Surrogate-model predictions

formula; theory; remark; W_sep [J m-2]
C2/m Ni3Sn4(001) on P-4m2 AlInP2(001) [zincblende (100)]; surrogate r²SCAN+rVV10; this method failed a lab check: work of separation; 1.2
I4/mmm In(001) on Pm-3n Mo3Ge(100); surrogate r²SCAN+rVV10; -; 2.71
film of PrOI(001) on Cu2ZnGeSe4(001); surrogate r²SCAN+rVV10; -; 0.34
film of TiNb3O6(10-11) on Zn2V2O7(021); surrogate r²SCAN+rVV10; -; 1.71
film of CoSi2(111) on HfN(100); surrogate r²SCAN+rVV10; -; 2.57
NiAl(110) on top of B-ended TiB2(0001) (aluminium diboride structure); surrogate r²SCAN+rVV10; this method has passed no lab check, and failed one on pairs that react; 3.89
film of Al(111) on Pd3B(001); surrogate r²SCAN+rVV10; -; 3.41
film of ZnGeP2(100) on Sr2ZnN2(001); surrogate r²SCAN+rVV10; -; 1.35
film of ThIr5(0001) on LaBr3(11-20); surrogate r²SCAN+rVV10; this method failed a lab check: work of separation; 0.83
I41md TaAs(101) on P6/mmm YCu5(11-21); surrogate r²SCAN+rVV10; -; 2.84
Cmme Pb2OClF(010) on Fd-3m Ge(100); surrogate r²SCAN+rVV10; -; 0.71
film of CoSn(20-21) on Ti3AlC2(0001); surrogate r²SCAN+rVV10; -; 3.88
Y(0001) on top of RuB2(110) (ruthenium diboride structure); surrogate r²SCAN+rVV10; this method has passed no lab check, and failed one on pairs that react; 3.77
Fm-3m TaC(100) on Cmcm BaPd(111); surrogate r²SCAN+rVV10; -; 1.44
Os(0001) on In2O3(0001) (corundum structure); surrogate r²SCAN+rVV10; this method failed a lab check: a work of adhesion's change between two substrates; 1.26
Fm-3m Pd(100) on P213 RhSi(110); surrogate r²SCAN+rVV10; -; 3.87
film of cubic La(111) on CdP2(100); surrogate r²SCAN+rVV10; this method failed a lab check: work of separation; 1.75
CoAl(110) on top of Li3PO4(010) (lithiophosphate structure); surrogate r²SCAN+rVV10; this method failed a lab check: a work of adhesion's change between two substrates; 0.52
film of Zr5Al3C(10-10) on TlI(010); surrogate r²SCAN+rVV10; this method failed a lab check: work of separation; 0.74
film of Hf2Si(001) on Ca4Sb2O(001); surrogate r²SCAN+rVV10; this method failed a lab check: work of separation; 1.61
film of VIr3(100) on HfMo2(100); surrogate r²SCAN+rVV10; -; 6.03
Be(0001) on TiSi2(010) (C49 structure); surrogate r²SCAN+rVV10; this method has passed no lab check, and failed one on pairs that react; 2.63
Fd-3m ZrW2(111) on Pm-3m KMgF3(100); surrogate r²SCAN+rVV10; this method failed a lab check: work of separation; 1.03
film of Pd7Se2(001) on BP(110); surrogate r²SCAN+rVV10; this method failed a lab check: work of separation; 2.15
P63/mmc Er(10-11) on Fm-3m DyH2(110); surrogate r²SCAN+rVV10; -; 1.77
P-6m2 ZrTe(10-11) on C2/m Ca3V2O8(100); surrogate r²SCAN+rVV10; this method failed a lab check: work of separation; 1.68
film of CuGaS2(110) on CaF2(110); surrogate r²SCAN+rVV10; -; 0.77
film of Ti6O(10-10) on VRh3(110); surrogate r²SCAN+rVV10; -; 6.06
Fm-3m NbN(100) on Imma MgB7(001); surrogate r²SCAN+rVV10; this method failed a lab check: work of separation; 2.23
film of MgB2(10-11) on B(10-11); surrogate r²SCAN+rVV10; this method failed a lab check: work of separation; 3.13
film of MgSiAs2(101) on cubic CdS(110); surrogate r²SCAN+rVV10; -; 0.93
Cmcm TaB(001) on F-43m ScPdSb(110); surrogate r²SCAN+rVV10; this method failed a lab check: work of separation; 2.72